Machine-learning estimates, not calculations

ML-r2SCAN+rVV10 predicts that tetragonal BaCu$_{2}$O$_{2}$(001) covered by L12 NbRh$_{3}$(100) (remark: this method failed a lab check: work of separation) has a work of interfacial separation of 2.66 J m⁻². ML-r2SCAN+rVV10 predicts that tetragonal Bi$_{2}$O$_{2}$Te(103) covered by cubic NiAl(110) (remark: this method failed a lab check: work of separation) has a work of interfacial separation of 1.28 J m⁻². ML-r2SCAN+rVV10 predicts that Cmcm ScGe2(010) on P4/mmm CoPt(001) has a work of interfacial separation of 4.54 J m⁻². ML-r2SCAN+rVV10 predicts that tetragonal MnO$_{2}$(110) covered by rhombohedral RbSmO$_{2}$(10$\bar{1}$4) has a work of interfacial separation of 1.39 J m⁻².